# Output of a DFT surrogate for known or invented materials

Ni6Co12GaIn2 (#81) was studied in ML-DFT-r2SCAN, where its shear modulus equals 70 GPa.